Estimates, from a fitted model

For each compound: ML-estimated band gap [eV]; ML-estimated average atomic volume [Å³]; ML-estimated melting temperature [kelvin]; ML-estimated Young's modulus [GPa]
PbNdO₂Cl is 3.40 19.4 1460 71
Cs₂NaRhCl₆ is 2.25 28 863 28.8
V2ZnF12 (space group P-1) is 3.54 13.1 492 41.1
BaTl₄Se₃ is 1.16 31 1028 34.7
MgCdSi₂P₄ is 2.23 21 1511 102
Na₂PtC₄Br₂N₄ is 3.47 19.5 567 19.3
Ho₆SO₁₂ is 5.58 13.2 2233 168
BiNdO₇Se₅Tb₆ is 1.47 19.0 1905 106
SrLa₂Te₅O₁₄ is 3.83 16.2 1239 67
As₄Zn(GeSb₃)₂ is 0.59 26 720 66
GdAg₃As₂O₈ is 2.85 13.9 1197 61
PrOF (space group P4/nmm) is 5.55 15.2 2280 147
Tb₂Sc₂GeSe₈ is 1.27 24 1479 74
La₁.₉₈Y₀.₀₂CdS₄ is 2.53 25 1694 70
Sr₃Bi₁.₀₆N₀.₄₈₅C₀.₄₈₅O₀.₀₅ is 0.68 30 1579 68
CuCd₃(TeCl₂)₂ is 2.24 27 829 32.0
Bi₂₅Fe₀.₉₆Ga₀.₀₄O₃₉ (space group I23) is 2.78 16.3 1139 75
CsAlS₂ is 4.70 30 1284 25.2
InAs₀.₄₁Sb₀.₅₉ is 0.11 31 917 61
Sc(BiO₂)₂ is 2.79 15.4 1412 91
LiPrGa₄Se₈ is 2.43 25 1203 55
NaIn(ClO₃)₄ is 6.14 15.1 496 27.1
YMn₀.₀₃Cu₀.₉₇SO is 2.80 15.3 1727 117
NaSm(AsS₃)₂ is 2.04 23 915 42.3
SrNaP is 1.70 26 1452 69
Ba₃S₇Ru₂ is 0.76 25 1458 54
CsSn₀.₁₁Ge₀.₈₉Br₃ is 2.36 36 691 19.9
Sr₃BiTa₃O₁₂ is 3.59 13.9 1818 171
ZnAs₄O₆F₁₀ is 5.45 13.7 519 35.0
RbTa₃Ir₂O₁₂ is 1.63 13.5 1725 174
Ba₀.₁Mn₀.₉Sc₂S₄ (space group I4̄) is 2.11 21 1748 77
K₃In₄Sb₃Se₁₂ is 1.84 30 873 27.3